Values estimated by a neural network

orthorhombic CsS(011) on cubic SrTiO₃(100); ML-r²SCAN+rVV10 (remark: this method failed a lab check); ideal work of separation (W_sep): 0.44 J/m2
monoclinic ZnWO₄(110) on rhombohedral LaAlO₃(101̄4); ML-r²SCAN+rVV10 (remark: this method failed a lab check); ideal work of separation (W_sep): 1.70 J/m2